Machine-learning estimates, not calculations

compound; method; remark; ideal work of separation [J m⁻²]
Yb(111) (Fm-3m) on top of CeO2(111) (Fm-3m); ML-r2SCAN+rVV10; this method failed a lab check: work of separation; 2.26
YSi(001) (Cmcm) on top of NiS(11-20) (R3m); ML-r2SCAN+rVV10; -; 2.48
SrRuO3(010) (Pnma) on top of SrHg(100) (Pm-3m); ML-r2SCAN+rVV10; -; 4.19
CoGe(001) (C2/m) on top of La3TaO7(001) (Cmcm); ML-r2SCAN+rVV10; this method failed a lab check: work of separation; 1.81
RbCaF3(100) (Pm-3m) on top of CaPtO3(001) (Cmcm); ML-r2SCAN+rVV10; -; 1.16
Ta2Te3(20-1) (C2/m) on top of Ag2BaSnS4(010) (I222); ML-r2SCAN+rVV10; this method failed a lab check: work of separation; 0.29
TmMg(100) (Pm-3m) on top of Ta3S2(010) (Aem2); ML-r2SCAN+rVV10; -; 2.07
P6/mmm LaGa2(0001) on P4/mmm FeNi(001); ML-r2SCAN+rVV10; -; 3.13
Pt3Te4(0001) (R-3m) on top of InSe(0001) (R3m); ML-r2SCAN+rVV10; this method failed a lab check: work of separation; 0.35
TaC(001) (rock salt type) with a Pd(111) overlayer; ML-r2SCAN+rVV10; this method has passed no lab check, and failed one on pairs that react; 3.34
NiGe(101) (Pnma) on top of AlP(111)A (F-43m); ML-r2SCAN+rVV10; this method failed a lab check: work of separation; 1.74
PtSn2(111) (Fm-3m) on top of TaO2(100) (P42/mnm); ML-r2SCAN+rVV10; -; 0.41
Er(10-10) (P63/mmc) on top of Gd3GaO6(110) (Cmc21); ML-r2SCAN+rVV10; this method failed a lab check: work of separation; 2.56
KSmS2(0001) (R-3m) on top of CuAlS2(110) (I-42d); ML-r2SCAN+rVV10; -; 0.26
HgCdTe2(100) (P-4m2) [zincblende (110)] on top of BaTiO3(110) (P4mm); ML-r2SCAN+rVV10; -; 0.45
Pnnm CaBr2(110) on P3121 AlPO4(0001); ML-r2SCAN+rVV10; -; 1.06
HfRu(111) (Pm-3m) on top of Pt3Ge2(101) (Pnma); ML-r2SCAN+rVV10; -; 3.95
Nb6C5(021) (C2/m) on top of MoO3(100) (Pnma); ML-r2SCAN+rVV10; this method failed a lab check: work of separation; 1.91
ZrN(100) (Fm-3m) on top of Ag(111) (Fm-3m); ML-r2SCAN+rVV10; -; 1.73
R-3m SrCN2(11-20) on C2/c LaNbO4(22-1); ML-r2SCAN+rVV10; -; 0.93
P4/mbm Hf3Ge2(100) on I4/mmm OsAl2(001); ML-r2SCAN+rVV10; this method failed a lab check: work of separation; 3.15
P63/mmc NbSe2(0001) on P63/m Ba4Ta2O9(0001); ML-r2SCAN+rVV10; this method failed a lab check: work of separation; 0.41
Ir(110) (Fm-3m) on top of TiW(110) (Fd-3m) [bcc (110)]; ML-r2SCAN+rVV10; -; 6.18
Pmc21 AlGaN2(100) [wurtzite (11-20)] on F-43m AlSb(110); ML-r2SCAN+rVV10; -; 1.01